Estimated by a model fitted to DFT

{"formula": "zircon, ZrSiO4", "case": "Cu at a site normally held by Zr in the first coordination shell of the O monovacancy", "xc": "ML-predicted HSE06", "binding energy in the neutral charge state [eV]": 6.41}
{"formula": "β-Si3N4", "case": "complex of hafnium on the silicon site and a nitrogen vacancy", "xc": "ML-estimated HSE06", "binding energy (positive if they attract) (Hf_Si(0) + v_N(+3) → Hf_Si–v_N(+3)) [eV]": 1.05}
{"formula": "4H-silicon carbide", "sg": "P6_3mc", "case": "vanadium substituting for Si paired with vanadium substituting for Si", "xc": "estimated HSE06 hybrid DFT", "binding energy (positive if they attract) (vanadium_Si(0) + vanadium_Si(+1) → vanadium_Si–vanadium_Si(+1)) [eV]": 0.33}
{"formula": "zinc-blende GaP", "case": "complex of molybdenum on the gallium site and a Fe_i interstitial", "xc": "estimated HSE06", "binding energy (positive if they attract) (Mo_Ga(0) + Fe_i(+1) → Mo_Ga–Fe_i(+1)) [eV]": 0.55}
{"formula": "h-BN", "case": "H_i defect immediately neighbouring a single Li atom replacing B", "xc": "ML-estimated HSE06", "charge-neutral pair binding energy [eV]": 5.47}
{"formula": "Hf0.5Zr0.5O2 in hafnia's polar orthorhombic form, with Hf and Zr in alternate (001) planes", "case": "complex of La occupying one Hf site and a vacancy left by a missing Zr atom at nearest-neighbour separation", "xc": "surrogate HSE06", "binding energy (positive if they attract) (La_Hf(-1) + v_Zr(0) → La_Hf–v_Zr(-1)) [eV]": 1}
{"formula": "fluorite CaF2", "case": "Ta_Ca–V_Ca complex in the 0 charge state", "xc": "surrogate r2SCAN", "migration energy [eV]": 2.89}
{"formula": "diamond", "case": "B on C's site next to In on C's site", "xc": "ML-HSE06", "remark": "shallow levels aren't counted", "0/-1 level, VBM-referenced [eV]": 2.51}
{"formula": "ZrO2", "case": "interstitial Ge atom in charge state 0, tetragonal", "xc": "estimated HSE06", "kinetic barrier to long-range diffusion [eV]": 1.21}
{"formula": "HfO2", "case": "In_Hf bound to a nearest-neighbour Hf vacancy carrying total charge -5, polar orthorhombic", "xc": "ML-estimated r2SCAN", "activation energy for migration [eV]": 2.41}
{"formula": "β-Ga2O3", "sg": "C2/m", "case": "Mo on the Ga sublattice paired with Al on the Ga sublattice at nearest-neighbour distance", "xc": "ML-HSE06", "defect-pair binding energy for Al_Ga(0) + Mo_Ga(+1) → Al_Ga–Mo_Ga(+1) [eV]": -0.02}
{"formula": "sinoite (Si2N2O)", "case": "Li on the Si site next to a missing O atom", "xc": "surrogate HSE06", "remark": "shallow levels aren't counted", "transition level above valence band (-1/-2) [eV]": 3.35}